crystal	symmetry	system	functional	remark	result
monoclinic Li$_2$MgTiO$_4$	P2/m	-	ML-HSE06	-	ε(0) 46.7
trigonal Sr$_5$Ca$_2$Ag$_5$	P$\bar{3}$1m	-	ML-r2SCAN	-	incompressibility 25.2 GPa
amorphous Sb55As2Se43	-	-	ML-r²SCAN with HSE06's shift	a learned potential made the glass; this method failed a lab check	estimated Tauc-plot optical bandgap 0.64 eV
Ce3Th9WS26	Cm	W on S's site	ML-r²SCAN+rVV10 with HSE06 band edges	further charges may be stable	acceptor ionization energy (-/0) 1.13 eV
rhombohedral UMn$_2$CdFeO$_7$	R3	-	ML-r²SCAN+U	-	estimated band-gap energy 1.26 eV
Ca5La15Al8Bi6As2	C2/m	(31-2) surface	ML-RPBE	-	E$_{vac}$ − E$_F$ 3.12 eV
Mg3WN4	Pmn21	Ti on Mg's site	ML-r²SCAN with HSE06 band edges	further charges may be stable	(0/+) level relative to the valence band maximum 3.52 eV
Fm-3m Ar(111) on F-43m ZnS(111)A	-	-	ML-r²SCAN+rVV10 with HSE06 band edges	-	valence band offset ΔE$_v$ (positive if lower in ZnS) -5.12 eV